Estimates for ideal, clean interfaces

monoclinic SrAl4O7(110)/trigonal ThCu2P2(0001) by estimated r2SCAN+rVV10 => work of interfacial separation 1.02 J/m²
CrB-type NiB(111)/4H-CdBr2(0001) by estimated r2SCAN+rVV10 (remark: this method failed a lab check: work of separation) => work of interfacial separation 0.28 J/m²